# Predictions of a model fitted to DFT

At the ML-r2SCAN+U level, MgZnMoO₄ (space group Imma) shows a mean electron effective mass of 3.2 m_e.
At the ML-r2SCAN+rVV10 level, CsAuUSe₃ (space group Cmcm) shows a mean electron effective mass of 4.0 m_e.
According to ML-DFT-r2SCAN, ScAsS₃ (space group P2₁/m) has a mean electron effective mass of 0.66 m_e.
At the ML-DFT-r2SCAN level, Ca₂GeS₄ (space group Pnma) shows a mean electron effective mass of 1.11 m_e.
At the ML-r2SCAN+U level, Ni₂Co₃O₈ (space group P1̄) shows a mean electron effective mass of 4.8 m_e.
At the ML-r2SCAN+U level, YMnGaO₅ (space group P6₃mc) shows a mean electron effective mass of 2.8 m_e.
According to ML-r2SCAN+rVV10, Cs2Mg3Te4 (space group Ibam) has a mean electron effective mass of 0.38 m_e.
At the ML-DFT-r2SCAN level, TlAgHfS₃ (space group P2₁/m) shows a mean electron effective mass of 0.79 m_e.
At the ML-r2SCAN+rVV10 level, Cs3Bi2ScSe6 (space group C2/m) shows a mean electron effective mass of 0.51 m_e.
At the ML-r2SCAN+rVV10 level, In7GaP8 (space group F-43m) shows a mean electron effective mass of 0.088 m_e.
At the ML-DFT-r2SCAN level, TlMo(PO₄)₃ (space group R3̄) shows a mean electron effective mass of 2.09 m_e.
At the ML-r2SCAN+U level, Li₂Ni₃F₈ (space group C2/m) shows a mean electron effective mass of 12.8 m_e.